Estimates, from a fitted model

Columns: ML-estimated lattice thermal conductivity κ_L [W/(m K)]; ML-estimated Debye temperature [K]; ML-estimated melting point [K]; ML-estimated bulk modulus [GPa]
NbNiSn is 4.88 322 1543 147
BaBi2Zn2 is 1.54 182 1099 42.6
EuNi0.4875Ru1.4625As2 is 3.95 238 1514 61
AgPd2Se2 is 0.78 189 1062 92
Bi3Ge2Ti is 1.88 196 804 65
PbSb4Te7 is 0.96 168 830 38.6
Ba3Sb8Pd4 is 1.30 212 1264 58
NaSrP is 2.26 332 1452 41.7
Hg5O3 is 1.49 126 716 40.4
Al3GeSbTe7 (P-3m1, trigonal) is 0.97 182 929 25.8
Ag2Al2GeSe6 is 0.95 210 1088 40.5
Ti0.54Sn0.46Te2 is 1.68 173 1099 27.7
MgSb2Sn is 4.89 218 786 43.9
BeAg2GeTe4 is 1.04 187 956 43.5
Ca2Sb2Zn is 1.38 255 1354 43.0
Ce3Si is 2.98 185 1270 37.7
Ni0.0006Cu0.0094Bi2Te2Se is 0.92 163 876 38.9
Ca3InSb3 is 1.11 232 1371 39.2
SnLa3SbTe7 (P-3m1) is 0.63 187 1375 38.8
Cu2GeSe0.8S2.2 is 3.20 297 1034 75
OOs2Zr (Fm-3m, cubic) is 14.5 340 2429 299
Ge0.7425Sn0.2475Ti0.02Te is 1.13 192 788 33.7
B6Ga2Sr5 is 4.90 376 1513 63
Cs3Sb2Sm is 0.492 108 1068 14.5
VFe0.72Ni0.18Sb (F-43m, cubic) is 6.4 343 1406 122
ZnAg2GeTe4 is 0.85 177 940 42.5
In3Tl is 0.99 95.6 451 37.6
Pb0.9Sn0.1S (Pnma) is 0.77 194 1132 44.5
CaTi0.96Zr0.04O3 is 3.34 632 2173 173
Cu0.0094Cs0.0006Bi2Se3 is 0.97 175 983 40.2
SrCa2P2 is 3.33 322 1766 41.8